Machine-learning estimates, not calculations

crystal  case  theory  remark  result
4H-SiC  Ge_Si substitutional defect in the first coordination shell of I on the Si sublattice  ML-estimated HSE06  shallow levels aren't counted  transition level for +1/0 relative to the VBM 2.45 eV
zircon-type HfSiO4  Sr_Hf-Y_Si pair  ML-estimated HSE06  shallow levels aren't counted  transition level above valence band (0/-1) 1.09 eV
silicon  one As atom in place of a host Si atom adjacent to Y at a site normally held by Si  ML-HSE06  shallow levels aren't counted  transition level above valence band (+2/+1) 0.03 eV
orthorhombic Si2N2O  Zr_Si-Na_i pair  estimated HSE06  shallow levels aren't counted  location of ε(0/-1) above the valence band edge 4.74 eV